Output of a DFT surrogate for materials that may not exist (not simulated directly).

formula & space group & functional & result \\
\hline
Hf$_4$N(010) surface & Cmce, No. 64 & an ML model of the study of adsorption in HSE06+D4 (starting from r2SCAN's structures) & adsorption energy of N by HSE06+D4 -3.09 eV \\
N$_5$Pt$_6$(010) surface & C2/m, No. 12 & ML-DFT-r2SCAN & adsorption energy of F by r2SCAN -0.24 eV \\